Machine-learning estimates, not calculations

Task: estimate the ML-predicted HSE06 hybrid DFT result for Ba_W-Re_W in 2H-Se₂W (remark: shallow levels aren't counted).
Answer: transition level below conduction band (-2/-3) 0.05 eV

Task: estimate the estimated HSE06 hybrid DFT result for N_C-Zn_Si in 4H-CSi (remark: shallow levels aren't counted).
Answer: transition level below conduction band (0/-1) 2.61 eV

Task: estimate the surrogate HSE06 hybrid DFT result for Sc on Hf's site next to interstitial Li in HfO2 (space group Pca21) (remark: shallow levels aren't counted).
Answer: transition level below conduction band (0/-2) 0.37 eV

Task: estimate the ML-estimated HSE06 hybrid DFT result for Ga_N-Y_Ga in GaN (remark: shallow levels aren't counted).
Answer: transition level below conduction band (-1/-2) 0.15 eV

Q: What does surrogate HSE06 hybrid DFT give for Ag_Ga-I_O in GaInO₄Zn (space group P2/m) (ordered alloy) (remark: shallow levels aren't counted)?
A: The transition level below conduction band (+1/0) is 1.72 eV.

Q: What does ML-predicted HSE06 hybrid DFT give for interstitial Be next to interstitial Co in CuAu-I ordered InGaAs2 (space group P-4m2) (an ordered alloy) (remark: shallow levels aren't counted)?
A: The transition level below conduction band (+3/+1) is 0.22 eV.

Task: estimate the ML-HSE06 hybrid DFT result for B on Al's site next to interstitial H in theta-Al2O3 (space group C2/m) (remark: shallow levels aren't counted).
Answer: transition level below conduction band (+1/-1) 2.08 eV

Q: What does ML-predicted HSE06 hybrid DFT give for interstitial H next to interstitial Ni in rhombohedral LaAlO3 (space group R-3c) (remark: shallow levels aren't counted)?
A: The transition level below conduction band (+5/+4) is 4.92 eV.

Q: What does estimated HSE06 hybrid DFT give for C on O's site next to Sn on Si's site in ZrSiO4 (space group I41/amd) (remark: shallow levels aren't counted)?
A: The transition level below conduction band (+2/0) is 3.28 eV.